Neural-network predictions for known or invented materials:

When an isolated Zr solute atom in elemental lead (Pb) (Fd-3m) is calculated with ML-r²SCAN, the solution energy E_sol (elemental solute reference) is 0.97 eV.
We ran ML-r²SCAN on Ag15HgAsO16S3Te4 (R3) and found that its predicted energy gap is 0.75 eV.
We ran an ML model of the study of adsorption in HSE06 (starting from r2SCAN's structures) on a (0 1 0) slab of Y2Hf8Al5N14 (yttrium hafnium aluminum nitride) (Amm2) and found that its hybrid-DFT (HSE06) adsorption energy for *H is -0.98 eV.
When KPtUS3 (Cmcm) is calculated with ML-r²SCAN, the predicted energy gap is 0.00 eV.